1. cubic GaPdRhSc(110) [F-43m]: ML-r2SCAN meta-GGA work function 4.07 eV
2. orthorhombic Ga4RhRu3(116) [Pmmm]: ML-r2SCAN meta-GGA work function 4.75 eV
3. ScOs [I4/mmm], (101) surface: ML-DFT-LDA work function 3.74 eV
4. triclinic Ni2Pt5(10-1) [P-1]: ML-r2SCAN meta-GGA work function 5.22 eV
5. monoclinic CoMnSi2(102) [P2_1]: ML-r2SCAN meta-GGA work function 4.75 eV
6. orthorhombic Ge2V(112) [Immm]: ML-r2SCAN meta-GGA work function 4.39 eV
7. Fe3Sc2Si [P63/mmc], (10-10) surface: ML-r2SCAN meta-GGA work function 3.54 eV
8. Nb5W3 [R-3m], (11-20) surface: ML-r2SCAN meta-GGA work function 4.61 eV
9. hexagonal Cr6Sb6Zr(10-11) [P6/mmm]: ML-r2SCAN meta-GGA work function 4.48 eV
10. hexagonal AlU2(11-20) [P6/mmm]: ML-r2SCAN meta-GGA work function 3.64 eV
11. triclinic Ir7O48Sr24Y(100) [P-1]: ML-r2SCAN meta-GGA work function 3.88 eV
12. trigonal GeSbSe(0001) [P-3m1]: ML-r²SCAN+rVV10 work function 4.70 eV